Output of a DFT surrogate for possibly hypothetical materials (not simulated directly):

When KTlW2O8 (P-3m1) is calculated with ML-r2SCAN, the reflectance below the gap is 0.070.
We ran ML-r2SCAN and HSE06 on KCuPO4 (Cmce) and found that its reflectance below the gap is 0.0559.
We ran ML-r2SCAN on BaAg2SiS4 (I222) and found that its reflectance below the gap is 0.166.
We ran ML-HSE06 on Ga12O13 (P1) and found that its reflectance below the gap is 0.123.
We ran ML-r2SCAN on LaAuS2 (Pnnm) and found that its reflectance below the gap is 0.210.
We ran ML-HSE06 on RbMgAlH6 (P321) and found that its reflectance below the gap is 0.083.
We ran ML-r2SCAN on SbMoO4F (C2/m) and found that its reflectance below the gap is 0.104.
When ZnAsP (I212121) is calculated with ML-r2SCAN, the reflectance below the gap is 0.300.
When K2MgAlF7 (Imma) is calculated with ML-HSE06, the reflectance below the gap is 0.0251.
We ran ML-HSE06 on Ac2LaH3O3 (P4/nmm) and found that its reflectance below the gap is 0.119.
When RaCu3(PO4)3 (Imma) is calculated with ML-HSE06, the reflectance below the gap is 0.093.
When Sr3Al2P4 (Pnnm) is calculated with ML-HSE06, the reflectance below the gap is 0.204.
We ran ML-r2SCAN on KRbSr4Ta6O20 (R-3) and found that its reflectance below the gap is 0.108.
When Pb2USeO8 (P21/c) is calculated with ML-r2SCAN, the reflectance below the gap is 0.133.
We ran ML-HSE06 on Ba3CaSe4 (P3m1) and found that its reflectance below the gap is 0.137.
When CaPt2S3 (P41212) is calculated with ML-r2SCAN, the reflectance below the gap is 0.239.